Neither calculated nor measured, every value below is a machine-learned model's estimate of what the named method would find. Some random noise has been added.

Here the interface segregation energy (lowest-energy interface site minus semiconductor bulk site) for an extra Sc atom between lattice sites at the interface of Cu on Si(111) (remark: an idealized interface) is given by ML-estimated r2SCAN as -0.9 eV.
In ML-estimated r2SCAN, the interfacial dopant segregation energy associated with the HfRh (relaxed from COD 1522742)/Si(001) heterointerface hosting P on the Si sublattice (remark: an idealized interface) is -0.86 eV.
When an extra Mo atom between lattice sites at the amorphous Y0.8Sr0.2O1.4/Si(001) interface (remark: an idealized interface; a learned potential made the glass) is treated with ML-estimated r2SCAN, the dopant segregation energy (best interface site relative to the semiconductor interior, negative if the interface is preferred) is 0.06 eV.
Next is a substitutional Al atom at the interface that Si(110) forms with Pb (remark: an idealized interface), where ML-estimated r2SCAN puts the segregation energy (best interface site versus semiconductor bulk, negative values favour pile-up) at -1.2 eV.
Entry for S substituting for Si at the interface of YGa2 on SiGe(001) (remark: an idealized interface): ML-estimated r2SCAN dopant segregation energy (positive if the dopant prefers the semiconductor interior to every interface site) = about -2.6 eV.
At the ML-estimated r2SCAN level, the segregation energy for one Pd atom in an interstitial position where Hf5Si3 meets Ge(001) (remark: an idealized interface) is -2.3 eV.
ML-estimated r2SCAN predicts the energy of segregation (dopant at the optimal interface site minus dopant in the semiconductor) for the S-on-Si substitution at the interface that Si(111) forms with HfGe (remark: an idealized interface) to be about -2.4 eV.
The predicted interface segregation energy for the Mn_i defect at the Yb3Ge5 (AlB2 type with ordered vacancies)/Si(111) interface (remark: an idealized interface), using ML-estimated r2SCAN, is about -1.0 eV.
